# Predictions of a model fitted to DFT for known or invented materials (not calculations)

ML-r2SCAN+rVV10 run on Rb2TiBr6 (Fm-3m), at 300 K finished: isotopically pure lattice thermal conductivity = 0.51 W/(m K)
ML-r2SCAN+rVV10 with HSE06 band edges run on NiAl(110) on Na3P(0001) (remark: this method failed a lab check) finished: electron barrier = 0.27 eV
ML-r2SCAN+rVV10 with HSE06 band edges run on Mo(110) bonded to scheelite-type HfGeO4(001) finished: electron barrier = 1.95 eV
an ML model of a learned potential run on amorphous S60Mg40 oxide finished: density = 2.91 g/cm³
ML-r2SCAN+rVV10 run on Cu1 P1 S2 (Pnma), (001) face finished: ionization potential = 5.21 eV
an ML model of a dielectric-dependent hybrid + spin-orbit coupling run on Ba0.5Sr0.5TiO3/Ca0.5Pb0.5SnO3 on NdGaO3(001) (remark: this method failed a lab check) finished: hole barrier from the first layer into the second = -0.65 eV
ML-r²SCAN run on a-SiO2/(P,Sm)Ox/a-HfO2 (P:Sm = 75:25 in the interlayer) (remark: a learned potential made the glass; this method failed a lab check; the HfO2 is largely crystalline) finished: threshold shift = -0.457 V
ML-r²SCAN run on Hf4 Pt1 Si5 (P-1) finished: formation energy = -0.80 eV/atom
ML-r2SCAN+rVV10 run on Bi2 Ga1 Li1 Rb2 (Ibam), neutral gallium vacancy (V_Ga), Ga-rich finished: formation energy = 1.71 eV
ML-r2SCAN with HSE06 band edges run on magnesium peroxide (Pa-3), copper interstitial defect (Cu_i) (remark: further charges may be stable) finished: transition level above valence band (0/-1) = 4.74 eV
ML-r²SCAN run on Cu4 Pt2 Ta3 (Immm), neutral copper vacancy (V_Cu), Cu-rich finished: formation energy = 1.41 eV
ML-r²SCAN run on a-SiO2/(Nb,Ho)Ox/a-HfO2 (Nb:Ho = 75:25 in the interlayer) (remark: a learned potential made the glass; this method failed a lab check; the HfO2 is largely crystalline) finished: threshold shift = -0.146 V
an ML model of a dielectric-dependent hybrid + spin-orbit coupling run on La0.5Bi0.5Al0.25Sc0.75O3/PbTiO3 on SrTiO3(001) (remark: this method failed a lab check) finished: hole barrier from the first layer into the second = -0.22 eV
ML-r²SCAN run on a-Sb69As31 (remark: a learned potential made the glass) finished: static dielectric constant = 35.9
ML-r2SCAN+rVV10 run on Ir3 Si1 (R-3m) finished: formation energy = -0.29 eV/atom
ML-r2SCAN+rVV10 run on Cs2 H4 S1 (P42/mnm), (100) face finished: surface energy = 0.22 J/m2
ML-r²SCAN run on Cu53Ta47 metallic glass (remark: a learned potential made the glass; the modulus is about 15% above a fully relaxed glass's) finished: Young's modulus = 122 GPa
ML-r²SCAN run on Np1 Pt1 (Cmcm) finished: plasma frequency = 3.65 eV
ML-r²SCAN run on Rb1 Si1 Te4 Tl1 Zn1 (C2/c) finished: mean lattice thermal conductivity with one isotope of each element at 300 K by the Boltzmann equation in r2SCAN = 0.254 W/(m K)
ML-r²SCAN run on As1 O7 Sc3 (R3m) finished: mean lattice thermal conductivity with one isotope of each element at 300 K by the Boltzmann equation in r2SCAN = 4.3 W/(m K)
ML-r2SCAN+U run on F6 Mg1 Ni1 (R-3m) finished: hole mass = 4.5 m_e
ML-r²SCAN run on fcc ruthenium metal, Ba in dilute solid solution finished: heat of solution from its element = 5.72 eV
ML-r2SCAN+rVV10 run on CoPt(001)/AlAs(100), coincidence cell 2 (remark: this method failed a lab check) finished: work of separation = 2.99 J/m²
ML-r2SCAN+rVV10 run on C16H30Si2 (P-1) finished: hole mass = 5.5 m_e
ML-r2SCAN+rVV10 with HSE06 band edges run on SmSF(001) with a LaOF(001) overlayer (remark: 4f levels left out) finished: valence offset (film less substrate) = -1.16 eV
ML-r2SCAN+U run on Ca1 Hg2 O12 Si3 Y2 (I41/acd), neutral oxygen vacancy (V_O), O-rich finished: formation energy = 3.41 eV
ML-r2SCAN+rVV10 run on a-Zr46Se38Te16 (remark: a learned potential made the glass) finished: formation energy = -1.06 eV/atom
ML-r2SCAN+rVV10 with HSE06 band edges run on Y(0001) bonded to TiO2(100) (rutile type) finished: electron barrier = 0.32 eV
ML-r2SCAN+rVV10 run on Ba3Ga2Te12As8 (Pccn) finished: formation energy = -0.56 eV/atom
ML-HSE06 on a learned potential's paths run on lithium zinc nitride (Pnma), lithium diffusion via vacancies, ion charge: 2, path: the easiest finished: migration barrier = 0.78 eV
ML-r²SCAN run on MgAlCo5BN6 (I4mm) finished: estimated band gap = 0.00 eV
ML-r2SCAN+rVV10 run on Al2 Cs4 F12 Ga1 In1 (Fm-3m) finished: bulk modulus = 44.2 GPa